Estimates for ideal, clean interfaces

crystal & method & remark & work per unit area to separate the interface into two free surfaces [J/m^2] \\
\hline
ZrNi₃(0001) covered by Rh(111) & ML-r2SCAN+rVV10 & - & 5.2 \\
Pd₇Se₄(100) covered by Co₂FeSi(110) & ML-r2SCAN+rVV10 & - & 2.8 \\
Sr₃Ti₂O₇(001) covered by NaMgF₃(010) & ML-r2SCAN+rVV10 & - & 2 \\
Pm-3m Fe4N(100) on Fm-3m CsH(110) & ML-r2SCAN+rVV10 & this method failed a lab check: work of separation & 0.6 \\
HoMg(110) covered by MgCu₂(100) & ML-r2SCAN+rVV10 & - & 2.5 \\
Mo₂GaC(0001) covered by MoSi₂(110) & ML-r2SCAN+rVV10 & - & 5 \\
rhombohedral MoS₂(0001) covered by Hf₂Si(211) & ML-r2SCAN+rVV10 & this method failed a lab check: work of separation & 1.2 \\
Ba₂BiSbO₆(112̄0) covered by CaO(100) & ML-r2SCAN+rVV10 & - & 0.8 \\
TiSe(101̄0) covered by Ir₂P(111) & ML-r2SCAN+rVV10 & - & 2.3 \\
P63/mmc Sr(10-10) on P63/mmc Hf(0001) & ML-r2SCAN+rVV10 & - & 1.7 \\
AuSn(0001) covered by MoB₂(101̄4) & ML-r2SCAN+rVV10 & - & 2.2 \\
WSi₂(110) covered by NbGa₃(101) & ML-r2SCAN+rVV10 & - & 3.3 \\